compound	space group	system	functional	remark	result
LaHI2	P31	-	ML-r²SCAN and r²SCAN+rVV10	-	static εr 8.7
amorphous Sb23Ga14Te56Se7	-	-	ML-r²SCAN+rVV10	a learned potential made the glass	dens. 5.59 g cm⁻³
H3 Mo2 Re2 (010)	Pbam, No. 55	-	ML-DFT (r2SCAN)	-	surface energy σ 2.26 J m-2
Al1 Li1 Se2	I-42d, No. 122	at T = 300 K	ML-DFT (r2SCAN)	-	lattice contribution to thermal conductivity in the isotopically pure limit 12.7 W/mK
1L-BiOCl in contact with Hf (10-10)	-	-	ML-r²SCAN+rVV10 with HSE06 band edges	this method failed a lab check	n-type Schottky barrier -0.01 eV
amorphous H42C26Ni16N16 (mass density 1.831 g cm⁻³)	-	-	ML-r²SCAN+rVV10	a learned potential made the glass	Young's modulus E 68 GPa
MoNi3 on GaN(0001)	-	-	ML-r²SCAN with HSE06 band edges	this method failed a lab check	n-type Schottky barrier 1.01 eV
Ba8RhAg2	C2/m	-	ML-r²SCAN+rVV10	-	rigidity modulus 5.5 GPa
As4 Ga7 Ge6 O3 (110)	F-43m, No. 216	-	ML-r²SCAN+rVV10	-	surface energy σ 0.81 J m-2
Cr1 In1 Mn2 N1	P4/mmm, No. 123	-	ML-DFT (r2SCAN)	-	bulk modulus 111 GPa
1L-WS2 in contact with Y (10-10)	-	-	ML-r²SCAN+rVV10	-	rigid work of separation 1.78 J m-2
Sn3 Sr2 Zn5 (103)	P4mm, No. 99	-	ML-DFT (r2SCAN)	-	workfunction 3.82 eV
1L-GaSe in contact with Os (0001)	-	-	ML-r²SCAN+rVV10 with HSE06 band edges	this method failed a lab check	n-type Schottky barrier 0.87 eV
VSi2 in contact with 4H-SiC (0001)	-	-	ML-DFT (r2SCAN)	-	γ_int 2.53 J m-2
ordered Hf0.5Zr0.5Rh	Fm-3m, No. 225	-	ML-DFT (PBEsol)	-	rigidity modulus 28.7 GPa
Ca2 Cu1 I2 O2 (001)	P4/mnc, No. 128	-	ML-r²SCAN+rVV10	-	IP 6.16 eV
Nb (110) on a Li2SiO3 (100) substrate	-	-	ML-r²SCAN+rVV10 with HSE06 band edges	-	n-type Schottky barrier 2.08 eV
Ga2 W1 Zn1	P4/nmm, No. 129	-	ML-DFT (PBEsol)	-	bulk modulus 155 GPa
Ca2 Co9 P8 Rh3	Cmcm, No. 63	-	ML-r²SCAN+rVV10	-	bulk modulus 193 GPa
amorphous Ta2O5–B2O3–ZnO (66.4 mol% Ta2O5, 15.5 mol% B2O3, 18.2 mol% ZnO)	-	-	ML-r²SCAN+rVV10	a learned potential made the glass	dens. 6.77 g cm⁻³
Ag2 F18 Na1 V3	P21, No. 4	-	ML-r²SCAN+U	-	hole effective mass 18.3 m0
Ba3 O8 V2 (001)	C2, No. 5	-	ML-DFT (r2SCAN)	-	IP 4.62 eV
Al1 As2 Cs1 S4 Te1	P1, No. 1	-	ML-DFT (r2SCAN)	-	rigidity modulus 6.8 GPa
Fe1 Ga3 O6	P-1, No. 2	-	ML-DFT (r2SCAN)	-	mean κ_lat at 300 K with no phonon–isotope scattering (r2SCAN phonon BTE) 12.7 W/mK